{"formula": "LiScBi2Mo2PtO12(1 0 0)", "sg": "P2_1", "xc": "ML-r2SCAN", "ionization energy [eV]": 5.54}